Output of a DFT surrogate (not simulated directly).

[ML-r2SCAN+rVV10 with HSE06 band edges] Cu₂ZnGeTe₄ (001) covered by HfIr₃ (100) (remark: this method failed a lab check): electron barrier = 0.2 eV
[ML-r2SCAN+rVV10 with HSE06 band edges] Pnma NiSi(111) on Pnma LaYO3(001) (remark: this method failed a lab check): electron barrier = 2.9 eV
[ML-r2SCAN+rVV10 with HSE06 band edges] HfO₂ (011) (Pbca) covered by TiSe₂ (0001), lattice match 4 (remark: this method failed a lab check): electron barrier = 4.2 eV
[ML-r2SCAN+rVV10 with HSE06 band edges] Zr₃GeO₈ (101) covered by ScRh₃ (110) (remark: this method failed a lab check): electron barrier = 1.8 eV